KLaS2(0001)/Bi2Al4O9(010) stack / ML-r2SCAN+rVV10 (remark: this method failed a lab check) / work per unit area to separate the interface into two free surfaces: 0.48 J m-2
BiBrCl2 (space group #8) / ML-r2SCAN+rVV10 / effective mass of a hole (m*h): 2.32 m_e
TiAl3 on ZnO(0001) / ML-r2SCAN with HSE06 band edges (remark: this method failed a lab check) / barrier height ΦBn: -0.78 eV
BaGaAlO4 (space group #5), substitutional C on the O site (C_O) / ML-HSE06 (remark: further charges may be stable) / (0/1-) thermodynamic transition level above the valence band edge: 3.67 eV
Fm-3m Ar(111) on F-43m BN(110) / ML-r2SCAN+rVV10 (remark: this method failed a lab check) / work per unit area to separate the interface into two free surfaces: 0.16 J m-2
single-layer PtSe2 on a TaC(100) electrode / ML-r2SCAN+rVV10 with HSE06 band edges (remark: this method failed a lab check) / barrier height ΦBn: 0.58 eV
Hf6TiPt7N (space group P2/m) / ML-r2SCAN / estimated bandgap: 0.00 eV
amorphous Sn54Si26In14Ga6 oxide / ML-r2SCAN+rVV10 (remark: a learned potential made the glass) / density (d): 5.42 g/cm3
CsFe3(TeO4)2(OH)6 (space group #166) / ML-r2SCAN+U / heat of formation: -1.36 eV per atom
SrMg2(AsO4)2 (space group I41/acd) / ML-r2SCAN+U / shear modulus μ: 55 GPa
Ce3SmCu2Ru6 (space group R-3m) / ML-r2SCAN (remark: 4f levels left out) / estimated bandgap: 0.00 eV
Pb(111) on BiOCl(001) (matlockite structure) / ML-r2SCAN+rVV10 with HSE06 band edges / barrier height ΦBn: -0.15 eV
Al2SiO5 (space group #62) / ML-HSE06 with spin-orbit coupling where it matters, over all directions / electron effective mass m*: 0.43 m_e
amorphous Ge23Si9Te54Se14 / ML-r2SCAN+D3 (remark: a learned potential made the glass) / form. energy: -0.01 eV per atom
non-crystalline Ge69Se31 / ML-r2SCAN+rVV10 (remark: a learned potential made the glass) / tensile modulus: 52.3 GPa
Hf2TaN2 (space group R3m) / ML-r2SCAN / average linear thermal expansivity at T = 300 K: 6.0 ×10⁻⁶ K⁻¹
Cd2SnGeP4 (space group #82), substitutional Tm on the Cd site (Tm_Cd), in the growth environment that most promotes this defect / ML-r2SCAN with HSE06 band edges (remark: further charges may be stable) / formation energy (EF = Eg/2): 1.48 eV
NaC5H3O4N2·H2O (space group P1) / ML-r2SCAN+rVV10 (remark: without LO-TO splitting) / highest Γ-point phonon frequency: 3493 1/cm
Co(0001) coating on orthorhombic perovskite-structured NaTaO3(001) / ML-r2SCAN+rVV10 with HSE06 band edges / barrier height ΦBn: 0.28 eV
Mg2InPN4 (space group #31), Tb-on-In substitution / ML-r2SCAN with HSE06 band edges (remark: further charges may be stable; 4f levels left out) / (1+/0) thermodynamic transition level above the valence band edge: 0.09 eV
Cs4Mg4Te2Se5S (space group #14) / ML-r2SCAN / estimated bandgap: 1.68 eV
V2C/ZnS(110) / ML-r2SCAN / interfacial energy σ: 1.36 J m-2
P-4m2 Ga2AsP(100) [zincblende (110)] on R-3m NaYS2(10-14) / ML-r2SCAN+rVV10 with HSE06 band edges / barrier height for holes going from Ga2AsP to NaYS2: 1.71 eV
KNbMoO6 (space group #160) / ML-r2SCAN+rVV10 / heat of formation: -2.52 eV per atom
La5Ir2PdIn2 (space group P4/mbm) / ML-r2SCAN / ωp: 2.56 eV
Hf4Ti9Mn2SnO30 (space group R3) / ML-r2SCAN+U / electron effective mass m*: 11.3 m_e
amorphous SiO2/HfO2 with an oxide layer of 50% Lu and 50% Th / ML-r2SCAN (remark: a learned potential made the glass; this method failed a lab check; the HfO2 is largely crystalline) / ΔVth: -0.285 V
BaAg2SiSe4 (space group I222) / ML-r2SCAN+rVV10 / electron effective mass m*: 0.254 m_e
Ta(110) coating on thortveitite-structured Y2Si2O7(110) / ML-r2SCAN+rVV10 (remark: this method failed a lab check) / reversible work per unit area to separate the interface into two free surfaces: 1.49 J m-2
amorphous Zn58Sb35Si7 oxide / ML-r2SCAN (remark: a learned potential made the glass) / static k value: 13.6
CsF(100)/Sr3SiO(010) stack / ML-r2SCAN+rVV10 (remark: this method failed a lab check) / work per unit area to separate the interface into two free surfaces: 0.68 J m-2
KAsS2 (space group P21/c) / ML-r2SCAN / effective mass of a hole (m*h): 2.30 m_e